Machine-learning estimates, not calculations

Pnnm OsP2(010) on P42/mnm SnO2(100)
functional: ML-predicted r²SCAN+rVV10
work of separation per unit area: 1.67 J/m^2

P6_3/mmc SrAgP (10-12) grown on P-3m1 ZrS2 (0001)
functional: ML-predicted r²SCAN+rVV10
work of separation per unit area: 0.88 J/m^2

P4/nmm ZrSiS (001) grown on P-42_1m BaTe3 (001)
functional: ML-predicted r²SCAN+rVV10
remark: this method failed a lab check: work of separation
work of separation per unit area: 0.29 J/m^2

C2/m Ni3Sn4 (001) grown on Fm-3m KBr (100)
functional: ML-predicted r²SCAN+rVV10
remark: this method failed a lab check: work of separation
work of separation per unit area: 0.32 J/m^2

Fm-3m Rh (111) grown on P-62m CaAgP (0001)
functional: ML-predicted r²SCAN+rVV10
remark: this method failed a lab check: work of separation
work of separation per unit area: 1.82 J/m^2

Fddd TiGe2 (111) grown on Pmc2_1 AlGaN2 (010) [wurtzite (10-10)]
functional: ML-predicted r²SCAN+rVV10
remark: this method failed a lab check: work of separation
work of separation per unit area: 1.54 J/m^2

Pnma TiSi (110) grown on I-4 Ni3P (110)
functional: ML-predicted r²SCAN+rVV10
work of separation per unit area: 2.87 J/m^2

Fm-3m VH2 (110) grown on Fm-3m SrS (100)
functional: ML-predicted r²SCAN+rVV10
remark: this method failed a lab check: work of separation
work of separation per unit area: 1.11 J/m^2